Machine-learning estimates, not calculations

ScRh<sub>3</sub>(111) [Pm-3m] on a Rh<sub>2</sub>P(110) [Fm-3m] substrate by estimated r2SCAN+rVV10 -> work of separation 3.66 J/m²